Predictions of a model fitted to DFT for possibly hypothetical materials (not calculations):

[ML-r2SCAN meta-GGA] GdPaZr6O16 [P21, No. 4], T = 300 K: κph = 3.5 W/mK